Machine-learning estimates, not calculations

According to ML-estimated HSE06, Sr on Hf's site next to interstitial Mn in monoclinic HfO2 (P21/c) (remark: shallow levels aren't counted) has a (−/0) charge transition level above the VBM of 3.24 eV.